# Approximate values from a learned model for known or invented materials (not first-principles results)

We ran ML-r2SCAN shifted to the HSE06 gap on La2CSe [P63/mmc, hexagonal] and found that its birefringence at 589 nm is 0.28.
When SbOF3 [Cmcm, orthorhombic] is calculated with ML-r2SCAN+rVV10 shifted to the HSE06 gap, the birefringence at 589 nm is 0.085.
When RaY2BeF10 [Ibam, orthorhombic] is calculated with ML-r2SCAN shifted to the HSE06 gap, the birefringence at 589 nm is 0.0103.
When Rb2LiAlSb2 [Ibam] is calculated with ML-r2SCAN+rVV10 shifted to the HSE06 gap, the birefringence at 589 nm is 0.38.
When SrYAgTeS2 [Cmcm, orthorhombic] is calculated with ML-r2SCAN+rVV10 shifted to the HSE06 gap, the birefringence at 589 nm is 0.109.
We ran ML-r2SCAN+rVV10 shifted to the HSE06 gap on KBiO2 [P4/nmm, tetragonal] and found that its birefringence at 589 nm is 0.47.
We ran ML-r2SCAN shifted to the HSE06 gap on Ga3GeSbAs2 [Imm2, orthorhombic] and found that its birefringence at 589 nm is 0.171.
When CsBiCo2H8 [R-3, rhombohedral] is calculated with ML-r2SCAN+U+rVV10 shifted to the HSE06 gap, the birefringence at 589 nm is 0.37.
When LaScTeO6 [P312, trigonal] is calculated with ML-r2SCAN shifted to the HSE06 gap, the birefringence at 589 nm is 0.044.
When MnTeMo2O6 [P1, triclinic] is calculated with ML-r2SCAN+U shifted to the HSE06 gap, the birefringence at 589 nm is 0.55.
We ran ML-r2SCAN shifted to the HSE06 gap on CaEu(CO2)Br2 [Cm, monoclinic] and found that its birefringence at 589 nm is 0.098.
When Rb2LiI3 [P1] is calculated with ML-r2SCAN shifted to the HSE06 gap + SOC, the birefringence at 589 nm is 0.0088.
We ran ML-r2SCAN shifted to the HSE06 gap on Y2CO [R-3m] and found that its birefringence at 589 nm is 0.42.
When NaUV2O8 [P-3m1, trigonal] is calculated with ML-r2SCAN+U shifted to the HSE06 gap, the birefringence at 589 nm is 0.071.
We ran ML-r2SCAN+rVV10 shifted to the HSE06 gap on Ca4Be7HgS12 [P31, trigonal] and found that its birefringence at 589 nm is 0.050.
When Li2VTiO5 [P4/nmm, tetragonal] is calculated with ML-r2SCAN+U shifted to the HSE06 gap, the birefringence at 589 nm is 0.110.
We ran ML-r2SCAN+rVV10 shifted to the HSE06 gap on Tl5I2Cl3 [C2/m] and found that its birefringence at 589 nm is 0.029.
When NaCoS2 [P-3m1] is calculated with ML-r2SCAN shifted to the HSE06 gap, the birefringence at 589 nm is 0.66.
When RbTl2InCl6 [R3, rhombohedral] is calculated with ML-r2SCAN shifted to the HSE06 gap + SOC, the birefringence at 589 nm is 0.0200.
We ran ML-r2SCAN shifted to the HSE06 gap on K6(WO5)(WO4) [P41212, tetragonal] and found that its birefringence at 589 nm is 0.0066.
When Y7CuMn8Te8O48 [P1, triclinic] is calculated with ML-r2SCAN+U shifted to the HSE06 gap, the birefringence at 589 nm is 0.172.
When BH13C9SN3 [P-1, triclinic] is calculated with ML-r2SCAN+rVV10 shifted to the HSE06 gap, the birefringence at 589 nm is 0.48.
We ran ML-r2SCAN+rVV10 shifted to the HSE06 gap on BaMgSiTe4 [P21/m, monoclinic] and found that its birefringence at 589 nm is 0.215.
When TlLaW2O8 [C2/m, monoclinic] is calculated with an ML model of an independent-particle absorption spectrum (r2SCAN, shifted to HSE06's gap), the birefringence at 589 nm is 0.068.
We ran ML-r2SCAN+rVV10 shifted to the HSE06 gap on In7SnGe4H5O7 [Cc, monoclinic] and found that its birefringence at 589 nm is 0.58.
When MnHTe2O7 [P21/c] is calculated with ML-r2SCAN+U shifted to the HSE06 gap, the birefringence at 589 nm is 0.136.
When CdH12Au9N3O6 [C2/c, monoclinic] is calculated with ML-r2SCAN+rVV10 shifted to the HSE06 gap, the birefringence at 589 nm is 0.62.
When CsGaMoO2(PO4)2 [P-1, triclinic] is calculated with ML-r2SCAN shifted to the HSE06 gap, the birefringence at 589 nm is 0.060.
When Na2HTeSO5F3 [P21/c] is calculated with ML-r2SCAN shifted to the HSE06 gap, the birefringence at 589 nm is 0.072.
When TiO(WO4) [Pnma] is calculated with ML-r2SCAN+U shifted to the HSE06 gap, the birefringence at 589 nm is 0.063.
We ran ML-r2SCAN shifted to the HSE06 gap on HgBe3S4 [Pmn21] and found that its birefringence at 589 nm is 0.083.
When GeH2Cl2 [P3m1, trigonal] is calculated with ML-r2SCAN+rVV10 shifted to the HSE06 gap, the birefringence at 589 nm is 0.114.